# Neural-network predictions (not first-principles results)

TcBaTeO6 (#8) was studied in ML-DFT-r2SCAN, where its m_h* equals 8.8 m₀.
Within ML-DFT-r2SCAN, BiSnGa2 (#11) is found to have a predicted bandgap of 0.00 eV.
FeW2Ti (#216) was studied in ML-DFT-r2SCAN, where its formation energy per atom equals 0.04 eV per atom.
Within ML-DFT-r2SCAN, Sn2Cu(Te2O4F2)(TeO3)2 (P-1) is found to have a m_h* of 11.7 m₀.
MgZrB2O6 (#148) was studied in ML-DFT-r2SCAN, where its shear modulus μ equals 82 GPa.
Within ML-DFT-r2SCAN, BaMgAg2Pd2Pt (P-4m2) is found to have a predicted bandgap of 0.00 eV.
The (331) surface of ZrNiSb (F-43m) was studied in ML-DFT-r2SCAN, where its γ_surf equals 1.18 J m-2.
Within ML-DFT-r2SCAN, Ca16SrB22 (#225) is found to have a plasma energy ħω_p of 1.89 eV.
Within ML-RPBE, the (001) facet of NbNi3GeW2O13 (#14) is found to have an E_ad of H using RPBE of -0.17 eV.
TbSb (#216) was studied in ML-HSE06+D3 (remark: 4f levels left out), where its predicted bandgap equals 1.67 eV.
Within ML-DFT-r2SCAN, Mg6Si3B9C16 (#14) is found to have a predicted bandgap of 0.00 eV.
A Te antisite on the Zn site in ZnHgTe2 (#115) was studied in ML-DFT-HSE06 (remark: further charges may be stable), where its (+1/0) charge transition level above the VBM equals 0.27 eV.
Fm-3m RbF(100) on I23 Bi12GeO20(100), fit 2 was studied in ML-r2SCAN+rVV10 with HSE06 band edges, where its ΔE_v (RbF relative to Bi12GeO20) equals -2.11 eV.
Within ML-r2SCAN+rVV10, SiSc6Se5 (R3m) is found to have a bulk modulus K of 86 GPa.
Within ML-r2SCAN+rVV10 with HSE06 band edges, a cubic SrF2(111)/rhombohedral La4Ti3O12(10-14) junction is found to have a ΔE_v (SrF2 relative to La4Ti3O12) of -3.05 eV.
Within ML-r2SCAN+rVV10, WO2.257N0.495 glass (remark: a learned potential made the glass) is found to have a mass density (ρ) of 6.36 g/cm3.
Within ML-HSE06+D3, In2GeTe (I-42d) is found to have a predicted bandgap of 0.51 eV.
BaSn(PO4)2 (P-42m) was studied in ML-r2SCAN+rVV10, where its m_h* equals 3.06 m₀.
Within ML-DFT-r2SCAN, Y3ScZn2 (P4/mmm) is found to have a plasma energy ħω_p of 2.66 eV.
Within ML-DFT-r2SCAN, (SiO2)0.844(La2O3)0.087(B2O3)0.069 glass (remark: a learned potential made the glass) is found to have a static relative permittivity of 6.15.
CrV2O6·2H2O (#62) was studied in ML-r2SCAN+U, where its average electron effective mass equals 5.8 m₀.
The (110) facet of AgPd3 (#221) was studied in ML-DFT-r2SCAN, where its γ_surf equals 1.59 J m-2.
Within ML-r2SCAN+rVV10, PuBr3 (C2/m) is found to have a m_h* of 14.3 m₀.
Sr-site La in CrSr4N4 (#62) was studied in ML-DFT-HSE06 (remark: further charges may be stable), where its (+1/0) charge transition level above the VBM equals 1.56 eV.